CO3Sc in Imma, No. 74 by ML-r2SCAN + SOC => spin-splitting coefficient α_CB 0.000 eV Å